Estimated by a model fitted to DFT

crystal & space group & system & functional & migration barrier [eV] \\
\hline
wurtzite AlN & - & migration of the $\mathrm{Se_{N}}$–$\mathrm{V_{N}}$ pair, neutral charge state & ML-r²SCAN & 5.24 \\
CaF2 & Fm-3m & In migration by the interstitial mechanism, fluorite-type, charge +1 & ML-estimated r²SCAN & 1.24 \\
zircon-type ZrSiO$_{4}$ & - & migration of the $\mathrm{Te_{O}}$–$\mathrm{V_{O}}$ pair, 2+ charge state & surrogate HSE & 3.53 \\
θ-Al$_{2}$O$_{3}$ & - & diffusion of interstitial nitrogen, 3+ charge state & estimated HSE & 1.08 \\
3C-SiC & - & diffusion of interstitial titanium, 2+ charge state & ML-estimated HSE & 2.62 \\
diamond-cubic Si & - & migration of the $\mathrm{Fe_{Si}}$–$\mathrm{V_{Si}}$ pair, 1+ charge state & estimated HSE & 1.31 \\
wurtzite ZnO & - & diffusion of interstitial nitrogen, 3+ charge state & surrogate r²SCAN & 1.38 \\
zincblende GaSb & - & diffusion of interstitial gold, 1+ charge state & estimated HSE & 0.32 \\
β-Si$_{3}$N$_{4}$ & - & diffusion of interstitial gallium, neutral charge state & ML-estimated r²SCAN & 0.24 \\
β-Ga$_{2}$O$_{3}$ & - & diffusion of interstitial helium, neutral charge state & ML-estimated HSE & 0.55 \\
bixbyite Sc$_{2}$O$_{3}$ & - & migration of the $\mathrm{As_{Sc}}$–$\mathrm{V_{Sc}}$ pair, 1- charge state & estimated r²SCAN & 2.59 \\
fluorite-type CoSi$_{2}$ & - & migration of the $\mathrm{Cu_{Si}}$–$\mathrm{V_{Si}}$ pair & estimated r²SCAN & 1.73 \\
AlAs & F-43m & Nb migration by the vacancy mechanism, zinc-blende, on Al's site, paired with a vacancy of Al, charge -1 & ML-estimated r²SCAN & 2.03 \\
rutile TiO$_{2}$ & - & diffusion of interstitial molybdenum, 6+ charge state & estimated r²SCAN & 1.24 \\
tetragonal ZrO$_{2}$ & - & diffusion of interstitial cobalt, neutral charge state & ML-estimated HSE & 1.56 \\
BN & F-43m & Be migration by the interstitial mechanism, zinc-blende, charge +2 & ML-predicted HSE & 1.59 \\
HfO2 & P21/c & Fe migration by the interstitial mechanism, monoclinic, charge +3 & ML-estimated r²SCAN & 3.34 \\
zincblende ZnSe & - & diffusion of interstitial carbon, neutral charge state & ML-estimated HSE & 1.06 \\
rutile GeO$_{2}$ & - & diffusion of interstitial vanadium, 4+ charge state & ML-predicted r²SCAN & 0.88 \\
WC-type TaN & - & migration of the $\mathrm{Sn_{N}}$–$\mathrm{V_{N}}$ pair & estimated r²SCAN & 5.51 \\
hexagonal La$_{2}$O$_{3}$ & - & diffusion of interstitial tantalum, 2+ charge state & ML-estimated r²SCAN & 1.87 \\
ordered ferroelectric Hf$_{0.5}$Zr$_{0.5}$O$_{2}$ & - & diffusion of interstitial sulfur, neutral charge state & ML-estimated r²SCAN & 0.95 \\
W & Im-3m & F migration by the vacancy mechanism, bcc, on W's site, paired with a vacancy of W & ML-predicted r²SCAN & 1.6 \\
zincblende GaAs & - & diffusion of interstitial scandium, 3+ charge state & ML-estimated r²SCAN & 1.47 \\